Values estimated by a neural network for known or invented materials (not calculations):

| crystal | functional | remark | mass density (ρ) [g/cm^3] |
|---|---|---|---|
| glassy Al0.49Y0.35Sr0.16O1.18N0.16 | ML-r2SCAN+rVV10 | a learned potential made the glass | 4.12 |
| glassy SnO2–Bi2O3–SiO2 (68.2 mol% SnO2, 17.6 mol% Bi2O3, 14.1 mol% SiO2) | ML-r2SCAN+rVV10 | a learned potential made the glass | 6.71 |
| amorphous Zr45Mg27Ca21N7 oxide | ML-r2SCAN+rVV10 | a learned potential made the glass | 4.34 |
| glassy As5Sb11Te43Se41 (at.%) | ML-r2SCAN+rVV10 | a learned potential made the glass | 5.27 |
| amorphous Si91Ni9 oxynitride with 62% N | ML-r2SCAN+rVV10 | a learned potential made the glass | 2.98 |
| amorphous Al54Co30Sr16 oxide | ML-r2SCAN+rVV10 | a learned potential made the glass | 3.88 |
| amorphous Co74Si17Nb9 | ML-r2SCAN meta-GGA | a learned potential made the glass | 8.17 |
| glassy As35Sb23Se18S24 (at.%) | ML-r2SCAN+rVV10 | a learned potential made the glass | 4.51 |
| glassy ZrO2–HfO2–Y2O3–CaO (45.7 mol% ZrO2, 38.3 mol% HfO2, 6.4 mol% Y2O3, 9.6 mol% CaO) | ML-r2SCAN+rVV10 | a learned potential made the glass | 6.70 |
| glassy Si57As14Sb29 (at.%) | ML-r2SCAN+rVV10 | a learned potential made the glass | 4.30 |
| glassy Al2O3–Bi2O3 (62 mol% Al2O3, 38 mol% Bi2O3) | ML-r2SCAN+rVV10 | a learned potential made the glass | 5.85 |
| glassy La2O3–Ta2O5–HfO2–Al2O3 (33.6 mol% La2O3, 23.8 mol% Ta2O5, 36.1 mol% HfO2, 6.6 mol% Al2O3) | ML-r2SCAN+rVV10 | a learned potential made the glass | 7.30 |
| amorphous Ge47Ga20In17Sn16 oxide | ML-r2SCAN+rVV10 | a learned potential made the glass | 5.28 |
| glassy Zr48In23Se29 (at.%) | ML-r2SCAN+rVV10 | a learned potential made the glass | 6.51 |
| melt-quenched amorphous Fe83Co6B11 (at.%) | ML-r2SCAN meta-GGA | a learned potential made the glass | 7.55 |
| glassy Al0.57B0.43O0.91N0.39 | ML-r2SCAN+rVV10 | a learned potential made the glass | 2.70 |
| glassy Zr0.44Si0.42La0.14O0.54N0.92 | ML-r2SCAN+rVV10 | a learned potential made the glass | 4.80 |
| amorphous Zn46Sn39Ni15 oxide | ML-r2SCAN+rVV10 | a learned potential made the glass | 6.17 |
| glassy Ge14Se60S26 (at.%) | ML-r2SCAN+rVV10 | a learned potential made the glass | 3.64 |
| melt-quenched amorphous Co69Ta14Zr11Ni6 (at.%) | ML-r2SCAN meta-GGA | a learned potential made the glass | 10.20 |
| glassy SiO2–In2O3–MgO (66.7 mol% SiO2, 17 mol% In2O3, 16.4 mol% MgO) | ML-r2SCAN+rVV10 | a learned potential made the glass | 3.73 |
| glassy TeO2–TiO2 (87 mol% TeO2, 13 mol% TiO2) | ML-r2SCAN+rVV10 | a learned potential made the glass | 5.40 |
| glassy Hf0.57Si0.34Al0.09O0.82N0.76 | ML-r2SCAN+rVV10 | a learned potential made the glass | 7.25 |
| glassy ZrO2–PbO (71 mol% ZrO2, 29 mol% PbO) | ML-r2SCAN+rVV10 | a learned potential made the glass | 6.30 |